ML estimates (not simulated directly).

Formula	Space group	Method	Conduction-band effective mass [m0]
monoclinic Sr₃SbI₃	Pm	ML-r2SCAN+rVV10	0.48
monoclinic La₉Cd₆In₅Se₃S₂₄	Cc	ML-r²SCAN	0.93
Y2AgGaS5	Cmc21	ML-r²SCAN	0.64
orthorhombic Ca₃PbS₄	Pmmm	ML-r2SCAN+rVV10	0.32